Approximate values from a learned model for possibly hypothetical materials:

[ML-DFT-r2SCAN] Sn (tin) [No. 141], dilute solid solution of scandium: solution enthalpy referenced to the pure solute element = -0.62 eV
[ML-DFT-r2SCAN] Zr [P6/mmm], dilute Si solute: solution enthalpy referenced to the pure solute element = -0.95 eV
[ML-DFT-r2SCAN] Ag [P63/mmc], dilute Sn solute: solution enthalpy referenced to the pure solute element = 0.04 eV
[ML-DFT-r2SCAN] Hf [Im-3m], dilute Sc solute: solution enthalpy referenced to the pure solute element = 0.24 eV